ML-r2SCAN+rVV10 gives non-crystalline (SrO)0.521(SiO2)0.223(ZrO2)0.191(Ta2O5)0.064 (remark: a learned potential made the glass) a mass density ρ_m of 4.75 g/cm³.

ML-r2SCAN meta-GGA gives tetragonal Sc2CoPt intermetallic (space group P4/mmm) a shear modulus of elasticity of 63 GPa.

ML-r2SCAN+rVV10 with HSE06 band edges gives R-3m BaTiF6(01-12) on C2/c BiVO4(010) an E_v(BaTiF6) - E_v(BiVO4) of -2.76 eV.

ML-r2SCAN+rVV10 predicts that amorphous Si0.67B0.33OxNy (N/(N+O) = 0.05) (remark: a learned potential made the glass) has a Young modulus of 54 GPa.